Output of a DFT surrogate for known or invented materials (not calculations).

* Ag$_{2}$MgSnSe$_{4}$ (I$\bar{4}$, tetragonal): ML-r2SCAN mean electron effective mass 0.123 electron masses
* fluorite-type CeO$_{2}$(110) with a CuAu(101) overlayer: ML-r2SCAN+rVV10 with HSE06 band edges electron barrier 1.07 eV